Machine-learning estimates, not calculations

* bixbyite Y2O3, -1 state of Cl in interstitial configuration: surrogate HSE06 rate-limiting migration barrier 1.62 eV
* HfO2, Be_Hf bound to a nearest-neighbour Hf vacancy in the -6 charge state, polar orthorhombic: estimated r2SCAN rate-limiting migration barrier 2.08 eV
* InGaZnO4 [P2/m], interstitial Fe atoms with charge +1, ordered crystalline: ML-HSE06 diffusion barrier 0.34 eV
* Si3N4 [P63/m], I migration by the vacancy mechanism, β-phase, on N's site, paired with a vacancy of N, charge -1: ML-r2SCAN rate-limiting migration barrier 4.97 eV
* In2O3 [Ia-3], Ag migration by the interstitial mechanism, bixbyite, charge +2: ML-estimated HSE06 migration energy 0.82 eV
* SiGe [F-43m], sulfur migration by the interstitial mechanism, ordered zinc-blende, charge +2: surrogate r2SCAN migration energy 1.41 eV
* fluorite CaF2, vacancy-assisted S on F sites (with V_F) carrying total charge 0: ML-r2SCAN energy barrier for diffusion (excluding formation) 1.76 eV
* Ag, Mo_Ag bound to a nearest-neighbour Ag vacancy, fcc: estimated r2SCAN activation energy for migration 0.69 eV